# Properties predicted by machine learning for possibly hypothetical materials

ML-r²SCAN predicts that Ag₄Ga₄ScMg₃ (P6₃/mmc, #194) has an ωp of 4.82 eV.
ML-HSE06 on a learned potential's paths gives radium vacancy hopping in Bi₂RaO₄ (C2/m, #12) (ion charge: 2, path: the easiest) a migration barrier of 0.87 eV.
ML-r²SCAN+rVV10 with HSE06 band edges predicts that the MgF₂(100) (P4₂/mnm)/BN(100) (F4̄3m) heterointerface has a ΔEv (film relative to the substrate) of -4.76 eV.
ML-r²SCAN+rVV10 predicts that amorphous Zn60Ge40 oxide (remark: a learned potential made the glass) has a formation energy per atom (E_form) of -1.66 eV per atom.
ML-r²SCAN with HSE06's shift gives amorphous As14S86 (remark: a learned potential made the glass; this method failed a lab check) an estimated E_Tauc of 2.34 eV.
ML-r²SCAN predicts that amorphous Si62Sc31La7 oxide (remark: a learned potential made the glass) has a formation energy per atom (ΔEf) of -3.19 eV per atom.
ML-r²SCAN+rVV10 with HSE06 band edges gives single-layer GaS in contact with Rh(111) (remark: this method failed a lab check) an Ec − EF at the interface of 1.00 eV.
ML-r²SCAN with HSE06 band edges gives TiOs on Si(110) (remark: this method failed a lab check) an Ec − EF at the interface of 0.37 eV.